Surrogate-model predictions

Compound	Space group	Case	Functional	Remark	Result
β-Ga2O3	-	complex of the gallium vacancy and a gallium vacancy	ML-predicted HSE06	-	binding energy of the pair in charge state -3 0.19 eV
wurtzite GaN	-	Cd on Ga's site next to Hf on Ga's site	ML-HSE06	shallow levels aren't counted	E(+1/0) − E_VBM 0.07 eV
CuAu-I ordered InGaAs2	P-4m2	substitutional Al on the Ga site and Cl occupying one As site on neighbouring sites, an ordered alloy	surrogate HSE06	-	charge-conserving binding energy for Al_Ga(0) + Cl_As(0) → Al_Ga–Cl_As(0) 0.33 eV
c-In2O3	-	Mo substituting for In beside As at an In site	surrogate HSE06	shallow levels aren't counted	+4/+3 charge-state transition energy above the VBM 1.41 eV
diamond cubic Si	Fd-3m	Te substituting for Si in the first coordination shell of an extra K atom between lattice sites	ML-predicted HSE06	shallow levels aren't counted	ε(+2/+1) referenced to the valence band edge 0.39 eV
Ge	Fd-3m	Te migration by the vacancy mechanism, diamond-cubic, on Ge's site, paired with a vacancy of Ge, charge +1	ML-r2SCAN	-	long-range migration barrier 1.32 eV
rutile TiO2	-	Cu_Ti-Se_O pair	ML-HSE06	shallow levels aren't counted	distance of the -1/-2 level below the conduction band 1.83 eV
bulk 2H-WS2	-	Co_i defect paired with one Sc atom in place of a host W atom at nearest-neighbour distance	estimated HSE06	-	binding energy when E_F lies at the conduction band's bottom 0.96 eV
crystalline InGaZnO4, with Ga and Zn ordered in rows	-	Ti at a site normally held by Zn and a single Zr atom replacing Ga side by side	ML-predicted HSE06	-	pair binding energy (Ti_Zn(+2) + Zr_Ga(+1) → Ti_Zn–Zr_Ga(+3)) -0.46 eV
α-quartz SiO2	P3221	Be on Si's site next to I on O's site	surrogate HSE06	-	complex binding energy with E_F at the valence band's top 5.33 eV
alpha-Al2O3	R-3c	carbon on the aluminum site next to tantalum on the aluminum site	estimated HSE06	-	charge-conserving binding energy for C_Al(-1) + Ta_Al(+1) → C_Al–Ta_Al(0) 2.44 eV
3C-GaP	-	extra, interstitial F atom beside substitutional O on the P sublattice	ML-HSE06	-	binding energy with pair and constituents neutral 2.73 eV